Compound & Symmetry & Theory & Remark & Maximum zone-center phonon frequency (no LO-TO splitting) [cm⁻¹] \\
\hline
HgZn2Mg4Y2Se10 & No. 160 & ML-DFT-r2SCAN & without LO-TO splitting & 308 \\
KAlTiO4 & Pna21 & ML-DFT-r2SCAN & without LO-TO splitting & 984 \\